Formula & Method & Remark & W_sep [J m⁻²] \\
\hline
P42/ncm AuBr(001) on P213 ZrOS(110) & ML-r2SCAN+rVV10 & this method failed a lab check & 0.3 \\
hexagonal GaN(0001)A grown on LuMg(111), coincidence cell 3 & ML-r2SCAN+rVV10 & this method failed a lab check & 4.0 \\
Ta3B2(100) grown on cubic CdS(110) & ML-r2SCAN+rVV10 & this method failed a lab check & 2.5 \\
YSi(010) grown on MgF2(100) & ML-r2SCAN+rVV10 & this method failed a lab check & 0.7 \\